| formula | space group | case | method | remark | result |
|---|---|---|---|---|---|
| a-Ge–Se–S (20 at.% Ge, 65 at.% Se and 15 at.% S) | - | - | ML-r2SCAN+rVV10 | a learned potential made the glass | formation energy -0.10 eV/atom |
| Y5O4F7 (100) surface | Aea2 | - | ML-r2SCAN | - | specific surface energy 0.85 J/m² |
| Zn3CuIr2Y3 | P-62m | - | ML-r2SCAN | - | plasma energy ħω_p 3.94 eV |
| Au3Ga deposited on a-Al2O3 | - | - | ML-r2SCAN | a learned potential made the glass; this method failed a lab check | effective gate work function φ_m,eff 4.42 eV |
| BaHfMgZn | P63/mmc | - | ML-r2SCAN | - | shear modulus G 18.8 GPa |
| Si3Ag8V3 | C2/m | neutral silicon vacancy (Vac(Si)), Si-rich | ML-r2SCAN | - | formation energy E_f 1.61 eV |
| rhombohedral Bi4Se3(0001)/bixbyite Lu2O3(110) interface | - | - | ML-r2SCAN+rVV10 | this method failed a lab check | separation work 0.47 J/m² |
| AlGaBaS4 (310) surface | P4/nbm | - | ML-RPBE | - | energy of adsorption of OH (GGA-RPBE) 1.06 eV |
| a-Si-Sr-Hf-O-N (cation ratio Si:Sr:Hf = 46:27:27, N/(N+O) = 0.47) | - | - | ML-r2SCAN with HSE06's shift | a learned potential made the glass; this method failed a lab check | predicted Tauc-plot optical bandgap 3.99 eV |
| tetragonal KN3(001)/cubic GaN(110) heterointerface | - | - | ML-r2SCAN+rVV10 with HSE06 band edges | - | ΔE_v (KN3 relative to GaN) -0.76 eV |
| AlZn deposited on a-Al2O3 | - | - | ML-r2SCAN | a learned potential made the glass | work per unit area to separate the interface without relaxation 1.41 J/m² |
| InKSe2 | Fdd2 | - | ML-G0W0 with spin-orbit coupling | - | predicted bandgap energy 3.16 eV |